The following values are all machine-learning estimates of the named functional's results, rather than calculations or measurements. Some random noise has been added.

In the ML-estimated hybrid DFT (HSE06) description of the Cr(i)–Hf(i) complex in diamond-cubic Ge (Fd-3m), the binding energy (positive if they attract) (between neutral defects) is 1.5 eV.
Next is the defect in diamond-cubic Ge (Fd-3m) made by adding a single Ti interstitial to a cluster of three Bi substituted next to a vacancy, where ML-estimated hybrid DFT (HSE06) puts the neutral-interstitial binding energy at 1.4 eV.
The ML-estimated DFT (r2SCAN) prediction for the relaxed film-substrate work of separation of the Ru(0001)/LiAlO2(100) (γ-LiAlO2 structure) stack with a sheet density of 4.2e14 F atoms per cm² between the layers (remark: not checked against measurements) is about 0.49 J/m2.
Property: E_bind (neutral defects, energy cost of separating the pair); system: the (Nb_Ge + La_Ge) complex in diamond-cubic germanium; ML-estimated hybrid DFT (HSE06) value: 3.0 eV.
Note on TiN(001) deposited over O at 0.19 monolayer coverage on TaSi2(10-11) (C40 structure) (remark: not checked against measurements): relaxed adhesion energy (work per area to split the interface, minimized over which surface keeps the impurity) with ML-estimated DFT (r2SCAN) is about 0.88 J/m2.
The ML-estimated hybrid DFT (HSE06) prediction for the pairing energy for neutral pair from neutral constituents (> 0 is attractive) of the Sr–Pd complex (Sr$_{Zn}$–Pd$_{i}$) in zinc-blende ZnTe is 0.7 eV.
What does ML-estimated DFT (r2SCAN) give for the interface segregation energy (referenced to the dopant inside the semiconductor, negative if the best interface site attracts it) of Al on a host lattice site at the plane of contact between In and SiGe(001) (remark: an idealized interface)? -0.87 eV.
Evaluating the interfacial dopant segregation energy for the Cr_i defect at the interface between CoSi2 and Ge(111) (remark: an idealized interface) with ML-estimated DFT (r2SCAN) gives -3.24 eV.
Here the relaxed work of separation (cost per unit area of detaching the film, with the impurity on the more favourable face) for a layer of Os(0001) on a substrate of Ta2C(01-12) (anti-CdI2 structure) with H at an areal density of 5.5 nm^-2 sandwiched between them (remark: this method has passed no lab check, and failed one on pairs that react) is given by ML-estimated r²SCAN+rVV10 as 3.43 J/m2.
For reference, the ML-estimated DFT (r2SCAN) interfacial dopant segregation energy for N at a site normally held by Si located at the Si(001)/LaZn4 (relaxed from COD 2018489) boundary (remark: an idealized interface) is -3.29 eV.
The ML-estimated DFT (r2SCAN) value of the relaxed separation work (lower of the values for leaving the impurity on the film or on the substrate) for W-ended W2B(001) (CuAl2 structure) covered first with 4.9 Zr atoms per square nanometre and then with Pd(001) (remark: not checked against measurements) is 3.72 J/m2.
Within ML-estimated hybrid DFT (HSE06), the binding energy (neutral pair from neutral constituents, energy released on pairing) for the Na_Be–Hᵢ center in bromellite (BeO) comes to 5.72 eV.
Method: ML-estimated DFT (r2SCAN); property: relaxed work of separation (impurity left on the energetically preferred surface); structure: Mg(0001)/LiF(110) (rock salt structure) with 1.2e15 O atoms per square centimetre between film and substrate (remark: not checked against measurements); value: 1.39 J/m2.
What does ML-estimated DFT (r2SCAN) give for the best-site segregation energy (interface minus semiconductor interior) of a substitutional N atom at the plane of contact between Y3Si5 and Ge(110) (remark: an idealized interface)? about -4.1 eV.
Q: What is the ML-estimated hybrid DFT (HSE06) E_bind (neutral pair from neutral constituents, positive means attraction) for the Liᵢ-Zn_Ge associate in α-germanium? A: 1.5 eV.
Evaluating the separation energy per unit area (after relaxation, impurity kept on the side that minimizes the energy) for the Ru(0001)/NbC(001) (rock salt structure) boundary decorated with 1.4e15 atoms/cm² of Cl (remark: this method has passed no lab check, and failed one on pairs that react) with ML-estimated r²SCAN+rVV10 gives 2.21 J/m2.
In ML-estimated DFT (r2SCAN), the relaxed separation work (lower of the values for leaving the impurity on the film or on the substrate) associated with the Ta(110)/ZrO2-ended BaZrO3(001) (cubic perovskite structure) stack with 2.8 atoms/nm² of N between the layers (remark: not checked against measurements) is 1.3 J/m2.
Within ML-estimated hybrid DFT (HSE06), the association energy for neutral pair from neutral constituents (energy cost of separating the pair) for a substitutional Mg impurity at the Cu site neighboring a substitutional Cl impurity at the O site (Mg_Cu–Cl_O) in Cu₂O (cuprous oxide) (Pn3̄m) comes to 0.78 eV.
